# Learned estimates of DFT results for known or invented materials

BaAuIn$_5$ in P4/mmm, #123, (001) surface
functional: ML-r²SCAN
electron work function: 3.36 eV

LaVSe4 in C2/c, La and V on each other's sites, charge: 0
functional: ML-r²SCAN
formation energy of a close antisite pair: 3.01 eV

IrAg$_3$F$_6$ in P2$_1$/c, #14
functional: ML-r2SCAN+rVV10
conduction-band effective mass: 0.52 m_0

LaB$_2$Mn in Pmma, #51
functional: ML-r²SCAN
bulk modulus B$_0$: 96 GPa